Predictions of a model fitted to DFT for known or invented materials.

TmAu(110)/As2Se3(010) stack, fit 2
functional: ML-r2SCAN+rVV10 with HSE06 band edges
remark: this method failed a lab check; 4f levels left out
electron barrier: 1.1 eV

Co2Si(101)/Sr2Ge(001) stack
functional: ML-r2SCAN+rVV10 with HSE06 band edges
remark: this method failed a lab check
electron barrier: 0.4 eV

P63/mmc Tb(0001) on P-4m2 AlInAs2(100) [zincblende (110)]
functional: ML-r2SCAN+rVV10 with HSE06 band edges
remark: this method failed a lab check; 4f levels left out
electron barrier: 0.5 eV

ZrN(100)/Ba2MgWO6(100) stack
functional: ML-r2SCAN+rVV10 with HSE06 band edges
remark: this method failed a lab check
electron barrier: 0.3 eV

ZrTe5(010)/La2Zr2O7(110) stack
functional: ML-r2SCAN+rVV10 with HSE06 band edges
remark: this method failed a lab check
electron barrier: 3.5 eV

Ta2B(101)/monoclinic Ga2O3(100) stack
functional: ML-r2SCAN+rVV10 with HSE06 band edges
remark: this method failed a lab check
electron barrier: 0.1 eV

P63/mmc Sr(0001) on P21/c La2Si2O7(001)
functional: ML-r2SCAN+rVV10 with HSE06 band edges
remark: this method failed a lab check
electron barrier: 1.6 eV

Sr3SnO(100)/ZnO(10-10) stack
functional: ML-r2SCAN+rVV10 with HSE06 band edges
remark: this method failed a lab check
electron barrier: -0.1 eV

Y2C3(110)/HgCdTe2(001) [zincblende (100)] stack
functional: ML-r2SCAN+rVV10 with HSE06 band edges
remark: this method failed a lab check
electron barrier: -0.4 eV

NbPd3(001)/LiF(100) stack
functional: ML-r2SCAN+rVV10 with HSE06 band edges
remark: this method failed a lab check
electron barrier: 4.8 eV

TiIr3(100)/BiCuS2(001) stack
functional: ML-r2SCAN+rVV10 with HSE06 band edges
remark: this method failed a lab check
electron barrier: 0.1 eV

I41/amd Sn(100) on I4/mmm Ba2ZnN2(001)
functional: ML-r2SCAN+rVV10 with HSE06 band edges
remark: this method failed a lab check
electron barrier: 0.5 eV

Sb(0001)/CdSiAs2(110) stack
functional: ML-r2SCAN+rVV10 with HSE06 band edges
remark: this method failed a lab check
electron barrier: 0.8 eV

Zr3AlN(010)/Sr2Nb2O7(010) stack
functional: ML-r2SCAN+rVV10 with HSE06 band edges
remark: this method failed a lab check
electron barrier: -0.1 eV

TiSi2(001) [Cmcm]/BiF3(010) stack
functional: ML-r2SCAN+rVV10 with HSE06 band edges
remark: this method failed a lab check
electron barrier: 1.4 eV

Zr5Te4(100)/cubic HfO2(110) stack
functional: ML-r2SCAN+rVV10 with HSE06 band edges
remark: this method failed a lab check
electron barrier: 0.9 eV